Compound  Space group  Method  R at λ = 550 nm [%]
AuLa2Ge2  C2/m, no. 12  ML-DFT (r2SCAN)  47
Cd2AuCa  Pnma, no. 62  ML-DFT (r2SCAN)  65
Cu4Rh4Hf3  Immm, no. 71  ML-DFT (r2SCAN)  55
NbMoSi2Sb2  Imm2  ML-DFT (r2SCAN)  49
Zn9Ag2Y3  Immm, no. 71  ML-DFT (r2SCAN)  61
LaMgCoSn2  I-4m2  ML-DFT (r2SCAN)  48
Re2Ti4P  Cmcm, no. 63  ML-DFT (r2SCAN)  56
Al9Ni4La11  Cmmm, no. 65  ML-DFT (r2SCAN)  57
Sc8As3Si4S  Pmn2_1, no. 31  ML-DFT (r2SCAN)  43
Sc4CoCu2In  R-3m  ML-DFT (r2SCAN)  44
TcGaIn4Sr3  P4/mmm, no. 123  ML-DFT (r2SCAN)  55
BiCoFe2  Immm, no. 71  ML-DFT (r2SCAN)  55
GeTe2Pd9  R-3m, no. 166  ML-DFT (r2SCAN)  58
Ta2InN2  Amm2, no. 38  ML-DFT (r2SCAN)  50
Zn11IrHf  C2/m, no. 12  ML-DFT (r2SCAN)  53
Sr3IrSn3Ge2  P-62m  ML-DFT (r2SCAN)  53
Pt4Ti21Hf3N16  R-3m, no. 166  ML-DFT (r2SCAN)  55
Sc3Pt2  C2/m  ML-DFT (r2SCAN)  49
AlPtTaBa  Cmc2_1, no. 36  ML-DFT (r2SCAN)  48
Zn3NbZr4  I4/mmm, no. 139  ML-DFT (r2SCAN)  55
In10Zr5Th2Pu3O5  Imma, no. 74  ML-DFT (r2SCAN)  52
Na3Ta6In6Ni  Cm  ML-r2SCAN+rVV10  52
PdNi9Cu7Zn2  C2, no. 5  ML-DFT (r2SCAN)  61
Y6CdAg3S9  P-3m1  ML-DFT (r2SCAN)  18